BaMgTa4Al5Pt5 in Pm / ML-r²SCAN / abs. cross section per particle volume (small sphere in water, 400–700 nm) 12.5 μm²/μm³
hexagonal AlPd2Y in P63/mmc, no. 194 / ML-r²SCAN / abs. cross section per particle volume (small sphere in water, 400–700 nm) 28.7 μm²/μm³
Rh2Co2As in Immm / ML-r²SCAN / abs. cross section per particle volume (small sphere in water, 400–700 nm) 12.8 μm²/μm³
tetragonal Mo4Mn5Au in P4/mmm, no. 123 / ML-r²SCAN / abs. cross section per particle volume (small sphere in water, 400–700 nm) 10.7 μm²/μm³
tetragonal ZnCo2V in P4/mmm, no. 123 / ML-r²SCAN / abs. cross section per particle volume (small sphere in water, 400–700 nm) 8.55 μm²/μm³
trigonal Mg8La3Ca2Sr2Se3 in P-3m1, no. 164 / ML-r²SCAN / abs. cross section per particle volume (small sphere in water, 400–700 nm) 32.1 μm²/μm³
LaMn2GaGe in P1 / ML-r²SCAN / abs. cross section per particle volume (small sphere in water, 400–700 nm) 14.5 μm²/μm³
MgZrZn2 in P4/mmm / ML-r²SCAN / abs. cross section per particle volume (small sphere in water, 400–700 nm) 14.6 μm²/μm³
monoclinic Zn5Au5Fe2 in C2/m, no. 12 / ML-r²SCAN / abs. cross section per particle volume (small sphere in water, 400–700 nm) 15.8 μm²/μm³
hexagonal PtRhNb in P63/mmc, no. 194 / ML-r²SCAN / abs. cross section per particle volume (small sphere in water, 400–700 nm) 7.27 μm²/μm³
orthorhombic GaAg3Hf2 in Fmmm, no. 69 / ML-r²SCAN / abs. cross section per particle volume (small sphere in water, 400–700 nm) 18.0 μm²/μm³
orthorhombic Sn9Mn3Te4Se8 in Immm, no. 71 / ML-r2SCAN+rVV10 / abs. cross section per particle volume (small sphere in water, 400–700 nm) 9.4 μm²/μm³